Ag0.4Li0.6InS2's room-temperature ML-estimated static permittivity is 13.2.